ML-r²SCAN+rVV10 predicts that Ag2ZrRb2K2Cs2S8 [P-1] has a heat of formation of -1.14 eV atom⁻¹.
ML-r²SCAN, quasi-harmonic to first order gives PaYCeO6 [Imm2] a r²SCAN orientation-averaged coefficient of linear thermal expansion at 300 K of 9.6 ppm/K.
ML-r2SCAN meta-GGA gives amorphous Al0.42Si0.38Ca0.2O0.49N0.73 (remark: a learned potential made the glass) a low-frequency dielectric constant of 10.1.
ML-r2SCAN meta-GGA gives Pt4Pd8CoMn3 [P4/mmm] a heat of formation of -0.32 eV atom⁻¹.
ML-r²SCAN+rVV10 predicts that amorphous Zr0.71Ba0.2Al0.09O0.84N0.61 (remark: a learned potential made the glass) has an E_form of -2.67 eV atom⁻¹.
ML-HSE06, on the structure from r²SCAN+U gives glaucochroite (MnCaSiO4) a high-frequency dielectric constant of 2.94.
ML-r²SCAN+rVV10 with HSE06 band edges gives P-3m1 MgBr2(0001) on I4/mcm RbN3(112) a VBO (MgBr2 − RbN3) of -2.38 eV.
ML-r2SCAN meta-GGA predicts that the (001) face of RhYSi2 [Immm] has a vacuum work function of 2.65 eV.